Compound; Method; Remark; Result
ScGa/In₂AsP(110); ML-r2SCAN with HSE06 band edges; this method failed a lab check; electron Schottky barrier -0.2 eV
KTa₀.₅Nb₀.₅O₃/Na₀.₅Ag₀.₅TaO₃ interface, strained to SrTiO₃ (001); an ML model of a dielectric-dependent hybrid with spin–orbit coupling; this method failed a lab check; valence band offset ΔE_v (positive if lower in Na₀.₅Ag₀.₅TaO₃) -0.6 eV